Task: estimate the ML-r2SCAN result for amorphous SiO₂/HfO₂ with a mixed-oxide dipole layer (75% Sc, 25% Cs) (remark: a learned potential made the glass; this method failed a lab check; the HfO2 is largely crystalline).
Answer: threshold voltage shift -0.625 V

Task: estimate the ML-r2SCAN result for the a-SiO₂/a-HfO₂ heterostructure with a ternary oxide interlayer of 50 cation% Rb and 50 cation% Lu at a cation sheet density of 10.9×10¹⁴ cm⁻² (remark: a learned potential made the glass; this method failed a lab check; the HfO2 is largely crystalline).
Answer: threshold voltage shift -1.144 V

Task: estimate the ML-r2SCAN result for amorphous SiO2/HfO2 with an oxide layer of 75% Ti and 25% Rb (remark: a learned potential made the glass; this method failed a lab check; the HfO2 is largely crystalline).
Answer: threshold voltage shift -0.692 V

Q: What does ML-r2SCAN give for amorphous SiO₂/HfO₂ with a mixed-oxide dipole layer (75% Eu, 25% Te) (remark: a learned potential made the glass; this method failed a lab check; the HfO2 is largely crystalline)?
A: The threshold voltage shift is -0.476 V.

Q: What does ML-r2SCAN give for amorphous SiO₂/HfO₂ with a mixed-oxide dipole layer (75% Dy, 25% Bi) (remark: a learned potential made the glass; this method failed a lab check; the HfO2 is largely crystalline)?
A: The threshold voltage shift is -0.522 V.

Q: What does ML-r2SCAN give for amorphous SiO₂/HfO₂ with a mixed-oxide dipole layer (50% Ga, 50% Pr) (remark: a learned potential made the glass; this method failed a lab check; the HfO2 is largely crystalline)?
A: The threshold voltage shift is -0.331 V.

Q: What does ML-r2SCAN give for amorphous SiO₂/HfO₂ with a mixed-oxide dipole layer (50% In, 50% Sr) (remark: a learned potential made the glass; this method failed a lab check; the HfO2 is largely crystalline)?
A: The threshold voltage shift is -0.776 V.

Task: estimate the ML-r2SCAN result for an amorphous SiO₂/HfO₂ gate stack with HoO_x dipole layer (remark: a learned potential made the glass; this method failed a lab check; the HfO2 is largely crystalline).
Answer: threshold voltage shift -0.340 V

Task: estimate the ML-r2SCAN result for amorphous SiO₂/HfO₂ with a mixed-oxide dipole layer (50% Mg, 50% Ra) (remark: a learned potential made the glass; this method failed a lab check; the HfO2 is largely crystalline).
Answer: threshold voltage shift -0.795 V

Q: What does ML-r2SCAN give for the a-SiO₂/a-HfO₂ heterostructure with a ternary oxide interlayer of 50 cation% Mg and 50 cation% Po at a cation sheet density of 10.9×10¹⁴ cm⁻² (remark: a learned potential made the glass; this method failed a lab check; the HfO2 is largely crystalline)?
A: The threshold voltage shift is -0.691 V.

Task: estimate the ML-r2SCAN result for amorphous SiO₂/HfO₂ with a mixed-oxide dipole layer (75% Lu, 25% Mg) (remark: a learned potential made the glass; this method failed a lab check; the HfO2 is largely crystalline).
Answer: threshold voltage shift -0.264 V

Task: estimate the ML-r2SCAN result for amorphous SiO₂/HfO₂ with a mixed-oxide dipole layer (75% Po, 25% Ba) (remark: a learned potential made the glass; this method failed a lab check; the HfO2 is largely crystalline).
Answer: threshold voltage shift -1.049 V